Rough figures, taken from calculations and perturbed at random.

The approximate r²SCAN (VASP, on a learned potential's structure, grain ang: 13, mesh ang: 42, relaxed ang: 8) result for the segregation energy per defect of a Σ3 twist (110) grain boundary in Cu, second form, with S in hole 3 and its tight atom taken out is -0.80 eV.
Question: For a C–Y defect pair (C_N–Y_Al) in AlN (aluminium nitride), what is the binding energy (positive if they attract) (between neutral defects) in approximate HSE06? Answer: about 1.0 eV.
System: a Ge–Mg defect pair (Ge_Si–Mg_Si) in beta-trisilicon tetranitride (remark: Ge_Si–Mg_Si(-2) is lower with its parts further apart); functional: approximate HSE06; transition level above valence band (-1/-2): 1.33 eV.
If approximate r2SCAN is used for a C–Ti defect pair (C_Al–Ti_Al) in sapphire (aluminum(III) oxide) (remark: C_Al–Ti_Al(0) has rearranged away from the named sites), the resulting transition level above valence band (+2/0) is about 3.39 eV.
If you need the hole barrier from the lower sheet into the upper for a vertical PtSeTe/HfSe2 heterostructure of monolayers (remark: unreliable, as it has next to no gap; this method failed a lab check: barrier for holes), approximate r²SCAN+rVV10 with HSE06 band edges gives -1.18 eV.
Using approximate r2SCAN, we find that the migration barrier (in all three dimensions) for interstitial As (As_i) diffusion in Si (elemental silicon) (q=+1) (remark: In r2SCAN a form with the displaced host atom further from the guest, or the host further rearranged, lies up to 0.1 eV below the lowest compact form) is 0.10 eV.
Approximate r²SCAN+rVV10 predicts the work of separation for the orthorhombic Ag2SO4(011)/cubic CdTe(110) interface to be about 0.71 J/m².
If you need the binding energy (positive if they attract) (C_Al(+2) + O_i(+1) → C_Al–O_i(+3)) for a C–O defect pair (C_Al–O_i) in α-aluminum(III) oxide (R-3c, rhombohedral) (remark: the host may rearrange around C_Al–O_i(+3)), approximate PBE0 gives about 1.13 eV.
Checked the approximate r2SCAN top of the highest hop in which the guest moves for diffusion of Rh-site Ru via Rh vacancies in Rh (elemental rhodium) and got about 2.2 eV.
According to approximate HSE06, the binding energy (positive if they attract) (Fermi level at the valence band's top) for a Te–Te defect pair (Te_As–Te_As) in CuAu-I ordered In0.5Ga0.5As (P-4m2, tetragonal, ordered alloy) equals -0.26 eV.
With the approximate r2SCAN functional, the top of the highest hop in which the guest moves for Ti migration by the vacancy mechanism in CoSi2 (Fm-3m, fluorite-type, on Co's site, paired with a vacancy of Co) works out to about 2.32 eV.
In the case of B on Mg's site next to B on Mg's site in MgO (Fm-3m), the metastable transition level above valence band (+1/0) from approximate HSE06 is about 3.1 eV.
Approximate r²SCAN+rVV10 with HSE06 band edges | a vertical GaS/BiTeBr heterostructure of monolayers | electron barrier from the lower sheet into the upper | 1.72 eV
For the metastable transition level above valence band (+2/+1) of F on O's site next to P on Si's site in HfSiO4 (I41/amd), approximate r2SCAN yields about 3.6 eV.
